Values estimated by a neural network for real and hypothetical materials (not simulated directly).

When Ti₆CoSb₂ (P2₁/m) is calculated with ML-r2SCAN, the density of states at the Fermi energy is 0.69 per eV per atom.

When Ta₂CdNi (P4/mmm) is calculated with ML-r2SCAN, the density of states at the Fermi energy is 0.73 per eV per atom.